Machine-learning estimates, not calculations

Task: estimate the ML-estimated HSE06 result for a Ni interstitial complexed with Pt on a lattice site (Niᵢ–Pt(Si)) in Si (elemental silicon) (remark: shallow levels aren't counted).
Answer: transition level ε(+1/0) measured from the VBM 0.25 eV

Q: What does ML-estimated HSE06 give for Sb on a lattice site complexed with P on a lattice site (Sb(C)–P(C)) in C (carbon) (#227) (remark: shallow levels aren't counted)?
A: The transition level ε(+1/0) measured from the VBM is 3.44 eV.

Task: estimate the surrogate HSE06 result for Sc substituting for Al complexed with Fe substituting for Al (Sc(Al)–Fe(Al)) in corundum (aluminium oxide) (remark: shallow levels aren't counted).
Answer: transition level ε(+1/0) measured from the VBM 1.21 eV

Task: estimate the surrogate HSE06 result for a F-site vacancy complexed with Sr substituting for Ca (V(F)–Sr(Ca)) in cubic calcium difluoride (remark: shallow levels aren't counted).
Answer: transition level ε(0/-1) measured from the VBM 8.47 eV

Task: estimate the surrogate HSE06 result for a vanadium interstitial complexed with F substituting for O in hexagonal germanium oxide (remark: shallow levels aren't counted).
Answer: transition level ε(+2/+1) measured from the VBM 2.49 eV

Task: estimate the ML-estimated HSE06 result for a Mn interstitial complexed with C substituting for N (Mnᵢ–C(N)) in AlN (aluminium nitride) (remark: shallow levels aren't counted).
Answer: transition level ε(+1/0) measured from the VBM 2.9 eV

Q: What does ML-predicted HSE06 give for Sn on Si's site next to Zn on Si's site in β-Si3N4 (P63/m) (remark: shallow levels aren't counted)?
A: The transition level ε(0/-1) measured from the VBM is 0.78 eV.

Task: estimate the surrogate HSE06 result for Sn substituting for Zn complexed with O substituting for S (Sn(Zn)–O(S)) in zincblende zinc(II) sulfide (remark: shallow levels aren't counted).
Answer: transition level ε(+2/0) measured from the VBM 1.74 eV

Q: What does surrogate HSE06 give for Zn substituting for La complexed with S substituting for O (Zn(La)–S(O)) in rhombohedral perovskite lanthanum aluminum oxide (remark: shallow levels aren't counted)?
A: The transition level ε(+1/-1) measured from the VBM is 1.78 eV.

Q: What does ML-HSE06 give for a F interstitial complexed with Y substituting for Zn (Fᵢ–Y(Zn)) in InGaZnO₄ (indium gallium zinc oxide) (#10) (ordered alloy phase) (remark: shallow levels aren't counted)?
A: The transition level ε(+1/0) measured from the VBM is 0.53 eV.

Task: estimate the ML-estimated HSE06 result for a H interstitial complexed with W substituting for Ti (Hᵢ–W(Ti)) in rutile (titanium(IV) oxide) (remark: shallow levels aren't counted).
Answer: transition level ε(+2/+1) measured from the VBM 2.99 eV

Task: estimate the estimated HSE06 result for a Li interstitial complexed with Li substituting for B (Liᵢ–Li(B)) in cubic boron nitride (remark: shallow levels aren't counted).
Answer: transition level ε(0/-1) measured from the VBM 1.04 eV

Task: estimate the surrogate HSE06 result for interstitial Zn complexed with F substituting for Te (Znᵢ–F(Te)) in ZnTe (zinc telluride) (remark: shallow levels aren't counted).
Answer: transition level ε(+3/+1) measured from the VBM 0.51 eV

Q: What does ML-predicted HSE06 give for interstitial Fe next to interstitial vanadium (V, which isn't a vacancy) in monoclinic ZrO2 (P21/c) (remark: shallow levels aren't counted)?
A: The transition level ε(+2/+1) measured from the VBM is 3.38 eV.

Task: estimate the ML-estimated HSE06 result for As on O's site next to Mg on Zr's site in HfZrO4 (Pc) (an ordered alloy) (remark: shallow levels aren't counted).
Answer: transition level ε(-1/-3) measured from the VBM 3.12 eV

Q: What does surrogate HSE06 give for B on Hf's site next to interstitial H in monoclinic HfO2 (P21/c) (remark: shallow levels aren't counted)?
A: The transition level ε(+2/+1) measured from the VBM is 0.44 eV.